Specification: ML-estimated elastic constant C11 of MgTeF6, 53 gigapascals

Specification: ML-estimated elastic constant C11 of Tl0.008Al0.792Co6.32W0.88, 210 gigapascals

Specification: ML-estimated elastic constant C11 of Al0.58Sc0.42N, 300 gigapascals

Specification: ML-estimated elastic constant C11 of ZrFe0.3Co1.7, 240 gigapascals